Surrogate-model predictions

compound, space group, case, functional, remark, result
4H-SiC, -, substitutional Ga on the C site and Se occupying one C site on neighbouring sites, ML-predicted HSE06, -, pair binding energy at total charge +2 0.25 eV
cubic BN, -, interstitial Ba atom carrying total charge +2, ML-HSE06, -, long-range migration barrier 2.71 eV
AlN, -, "Y atom at an interstitial site in the +1 charge state, wurtzite", ML-r2SCAN, -, energy barrier for diffusion (excluding formation) 1.38 eV
zinc-blende GaAs, -, C on As's site next to Li on Ga's site, ML-HSE06, -, binding energy (positive if they attract) (C_As(-1) + Li_Ga(0) → C_As–Li_Ga(-1)) 0.16 eV
C, Fd-3m, Sb_C-V_C complex, ML-HSE06, -, binding energy with the Fermi level at the valence band's top 6.86 eV
bixbyite In2O3, Ia-3, Fe interstitial adjacent to an interstitial F atom, ML-estimated HSE06, -, defect-pair binding energy for F_i(0) + Fe_i(+2) → F_i–Fe_i(+2) 1.03 eV
"zircon, ZrSiO4", -, Be substituting for Zr and one C atom in place of a host O atom on neighbouring sites, ML-predicted HSE06, shallow levels aren't counted, E(-2/-3) − E_VBM 4.72 eV
MoS2, -, "W on interstitial sites [0], bulk 2H", ML-estimated HSE06, -, migration barrier 1.43 eV
monoclinic ZrO2, P21/c, Sr on Zr's site next to interstitial Zr, ML-predicted HSE06, -, complex binding energy with E_F at mid-gap 2.23 eV
rutile TiO2, P42/mnm, nearest-neighbor pair of Mg on the Ti site and C substituting for O, surrogate HSE06, shallow levels aren't counted, "-3/-4 level, VBM-referenced 2.86 eV"
"Hf0.5Zr0.5O2 in hafnia's polar orthorhombic form, with Hf and Zr in alternate (001) planes", -, Na-on-Zr substitution paired with substitutional Sc on the Hf site at nearest-neighbour distance, ML-HSE06, shallow levels aren't counted, energy of the -2/-4 transition above the valence band top 1.87 eV
fluorite CeO2, -, Ge on Ce's site next to N on O's site, ML-predicted HSE06, -, pair binding energy at total charge +4 1.59 eV
YF3, -, "interstitial Pt atom in the 0 charge state, orthorhombic", surrogate r2SCAN, -, migration enthalpy 1.16 eV
silicon, -, Ge atom occupying a Si site paired with a Cl_i interstitial, ML-HSE06, -, binding energy at E_F = the conduction band's bottom -0.05 eV
polar orthorhombic HfO2, -, one B atom in place of a host Hf atom directly beside Y substituting for Hf, ML-HSE06, -, pair binding energy (B_Hf(-3) + Y_Hf(-1) → B_Hf–Y_Hf(-4)) -0.17 eV
InGaZnO4, P2/m, "nearest-neighbour pair of a single Be atom replacing Ga and the Zn vacancy, an ordered alloy", ML-predicted HSE06, -, stabilization energy of the pair in Be_Ga(0) + v_Zn(+1) → Be_Ga–v_Zn(+1) 0.75 eV
2H-WSe2, P63/mmc, Ta on the W sublattice and the Ta_W substitutional defect on neighbouring sites, ML-estimated HSE06, -, E_B (neutral) -0.15 eV
zinc-blende ZnTe, -, Te_i defect and the Sb-on-Zn substitution on neighbouring sites, estimated HSE06, -, binding energy with pair and constituents neutral 0.4 eV
wurtzite ZnO, -, Fe substituting for Zn paired with Ge replacing a Zn atom, ML-predicted HSE06, -, association energy for Fe_Zn(0) + Ge_Zn(+1) → Fe_Zn–Ge_Zn(+1) 0.13 eV
zinc-blende AlAs, -, Ga_Al-Cl_i pair, ML-HSE06, shallow levels aren't counted, +1/-1 charge-state transition energy above the VBM 1.23 eV
MgO, Fm-3m, first-neighbour pair formed by Br on the O sublattice and Ti occupying one Mg site, ML-estimated HSE06, shallow levels aren't counted, energy of the +3/+2 transition above the valence band top 2.61 eV
wurtzite GaN, -, Ta_Ga substitutional defect and the F-on-N substitution side by side, surrogate HSE06, -, binding energy in the neutral charge state 0.97 eV
bixbyite Sc2O3, -, O monovacancy adjacent to Nb occupying one Sc site, ML-HSE06, -, binding energy (positive if they attract) (Nb_Sc(-1) + v_O(-1) → Nb_Sc–v_O(-2)) 1.13 eV
zinc-blende BAs, -, "nearest-neighbor pair of interstitial O and an extra, interstitial Cu atom", ML-estimated HSE06, -, charge-neutral pair binding energy 0.37 eV